# Learned estimates of DFT results for known or invented materials (not calculations)

[ML-r2SCAN with HSE06's shift] amorphous Ti44La40Zn10Ta6 oxide (remark: a learned potential made the glass; this method failed a lab check): estimated Tauc bandgap Eg = 4.5 eV
[ML-DFT (r2SCAN)] Sr₃HfFeTePdO₁₁ (P3̄1c), 300 K: lattice thermal conductivity without isotope scattering = 2.8 W/(m K)
[ML-r2SCAN+rVV10] 1L MoSSe (S side down)/Al (100) interface: rigid work of separation = 0.5 J m⁻²
[an ML model of a dielectric-dependent hybrid with spin–orbit coupling] SrSnO₃/SrTi₀.₇₅Ge₀.₂₅O₃ on a (001) La₀.₅Y₀.₅Ga₀.₂₅Sc₀.₇₅O₃ substrate (remark: this method failed a lab check): CBO (SrTi₀.₇₅Ge₀.₂₅O₃ − SrSnO₃) = -0.1 eV
[ML-r2SCAN with HSE06 band edges] ZrCr₂/AlN (101̄0) interface (remark: this method failed a lab check): Schottky barrier Φn = 2.5 eV
[ML-HSE06 with spin–orbit coupling] InAs/InGaAs (81.25% In) on a (110) GaAs substrate (remark: this method failed a lab check): CBO (In₀.₈₁₂₅Ga₀.₁₈₇₅As − InAs) = 0.1 eV
[ML-r2SCAN+rVV10] Ba₃MnO₅ (I4/mcm), 300 K: lattice thermal conductivity without isotope scattering = 1.2 W/(m K)
[ML-r2SCAN+rVV10] Sr3Cr2Si3O12 (Ia-3d): shear modulus of elasticity = 89 GPa
[ML-DFT (r2SCAN)] Ta₃Zn–a-HfSiO₄ interface (remark: a learned potential made the glass; this method failed a lab check): Φm,eff = 4.1 eV
[ML-r2SCAN+U] Be8Co8O23 (I4mm), neutral Be vacancy, Be-rich: E_f = 7.3 eV
[ML-r2SCAN+rVV10] rock-salt MgO (100) deposited on monoclinic Lu₂WO₆ (100) (remark: this method failed a lab check): work per unit area to separate the interface into two free surfaces = 0.9 J m⁻²
[ML-r2SCAN with HSE06 band edges] Hf₂Ga/diamond (001) interface (remark: this method failed a lab check): Schottky barrier Φn = 3.9 eV